Predictions of a model fitted to DFT for real and hypothetical materials (not first-principles results):

We ran ML-HSE06 on AlNaTeO (space group #9) and found that its estimated band gap with spin-orbit coupling is 3.49 eV. We ran ML-r²SCAN on TiSc3Sb12 (space group #123) and found that its estimated band gap with spin-orbit coupling is 0.00 eV. When InPt3Nb12 (space group #47) is calculated with ML-r²SCAN, the estimated band gap with spin-orbit coupling is 0.00 eV. When Ga2Ag10Ca (space group #69) is calculated with ML-r²SCAN, the estimated band gap with spin-orbit coupling is 0.00 eV. When Zr13Th9B3Te18N8 (space group #12) is calculated with ML-r²SCAN, the estimated band gap with spin-orbit coupling is 0.00 eV. We ran ML-r2SCAN+rVV10 on VAg3Se2Te2 (space group #5) and found that its estimated band gap with spin-orbit coupling is 0.42 eV. We ran ML-r²SCAN on ZnBiGa (space group P213) and found that its estimated band gap with spin-orbit coupling is 0.00 eV. When Cu10Ti7P34 (space group #65) is calculated with ML-r²SCAN, the estimated band gap with spin-orbit coupling is 0.01 eV. We ran ML-HSE06 on Cs3K14Cu7Sb2As6 (space group Pm) and found that its estimated band gap with spin-orbit coupling is 1.61 eV. We ran ML-r2SCAN+rVV10 on Fe3VLi3Rb2Se7S2 (space group #1) and found that its estimated band gap with spin-orbit coupling is 0.82 eV. We ran ML-r2SCAN+rVV10 on Ir2Te3Se3 (space group #31) and found that its estimated band gap with spin-orbit coupling is 0.13 eV. When Ta4Zn8Cu3Ge3 (space group F-43m) is calculated with ML-r²SCAN, the estimated band gap with spin-orbit coupling is 0.00 eV. We ran ML-HSE06 on Sn2TeS2 (space group #62) and found that its estimated band gap with spin-orbit coupling is 0.42 eV. When Tl2KCl7 (space group #14) is calculated with ML-r²SCAN, the estimated band gap with spin-orbit coupling is 2.26 eV. When Sr3Zn (space group Pnma) is calculated with ML-r²SCAN, the estimated band gap with spin-orbit coupling is 0.01 eV. When BiSCl (bismuth sulfide chloride) (space group #186) is calculated with ML-HSE06+D3, the estimated band gap with spin-orbit coupling is 1.58 eV.